Surrogate-model predictions

Task: estimate the ML-DFT-r2SCAN result for O interstitial migration in cubic C [Fd3̄m] (diamond-cubic, q = -2).
Answer: migration barrier 2.39 eV

Q: What does surrogate DFT-r2SCAN give for Si-vacancy-assisted migration of Si-site Ta in cubic SiC [F4̄3m] (3C, q = -2)?
A: The migration barrier is 3.66 eV.

Q: What does ML-DFT-r2SCAN give for Zn interstitial migration in cubic Si [Fd3̄m] (diamond-cubic, q = +1)?
A: The migration barrier is 0.42 eV.

Task: estimate the ML-estimated DFT-HSE06 result for a defect pair of a substitutional Ge impurity at the Al site and a substitutional In impurity at the Al site in theta-Al₂O₃ (remark: shallow levels aren't counted).
Answer: charge-state transition level (+1/-1) referenced to the VBM 5.13 eV

Task: estimate the estimated DFT-HSE06 result for Mo interstitial migration in cubic In₂O₃ [Ia3̄] (bixbyite, q = +2).
Answer: migration barrier 1.62 eV

Task: estimate the surrogate DFT-HSE06 result for a defect pair of an interstitial C atom and a N self-interstitial in alpha-GaN.
Answer: pairing energy for Cᵢ⁺¹ + Nᵢ⁺¹ → (Cᵢ-Nᵢ)⁺² (positive means attraction) 1.63 eV

Q: What does estimated DFT-HSE06 give for a defect pair of a substitutional C impurity at the O site and a substitutional Se impurity at the O site in polar orthorhombic HfO₂ [Pca2₁]?
A: The pairing energy for C_O⁻² + Se_O⁻² → (C_O-Se_O)⁻⁴ (positive means attraction) is 0.07 eV.

Q: What does estimated DFT-HSE06 give for a defect pair of a substitutional Ni impurity at the Ga site and a substitutional Sn impurity at the Ga site in β-Ga₂O₃?
A: The pairing energy for Fermi level at the host's own trapped hole's level (positive means attraction) is -0.86 eV.

Task: estimate the estimated DFT-HSE06 result for a defect pair of a substitutional K impurity at the Hf site and a substitutional Ta impurity at the Hf site in monoclinic HfZrO₄ [Pc] (an ordered alloy).
Answer: pairing energy for K_Hf⁻¹ + Ta_Hf⁺¹ → (K_Hf-Ta_Hf)⁰ (positive means attraction) 0.46 eV

Task: estimate the ML-predicted DFT-HSE06 result for Sn on Si's site next to interstitial C in α-quartz SiO2 [P3221].
Answer: pairing energy for Sn_Si⁰ + Cᵢ⁺¹ → (Sn_Si-Cᵢ)⁺¹ (positive means attraction) 0.59 eV

Task: estimate the ML-DFT-HSE06 result for a defect pair of a substitutional Ca impurity at the La site and a substitutional Fe impurity at the La site in rhombohedral LaAlO₃.
Answer: pairing energy for neutral pair from neutral constituents (positive means attraction) 0.59 eV

Task: estimate the ML-predicted DFT-HSE06 result for a defect pair of a substitutional Hf impurity at the La site and a substitutional Zn impurity at the La site in A-La₂O₃ (remark: shallow levels aren't counted).
Answer: charge-state transition level (+2/+1) referenced to the VBM 0.71 eV

Task: estimate the estimated DFT-HSE06 result for a defect pair of a substitutional Si impurity at the Sn site and an interstitial Cr atom in rutile SnO₂.
Answer: pairing energy for Si_Sn⁰ + Crᵢ⁰ → (Si_Sn-Crᵢ)⁰ (positive means attraction) 0.78 eV